These calculated values have been blurred a little, so none is exact

{"formula": "Y2O3", "sg": "No. 206", "case": "interstitial Mg (Mg(i)) diffusion, bixbyite, charge state +2", "xc": "approximate HSE06", "migration barrier (in all three dimensions) [eV]": 1.19}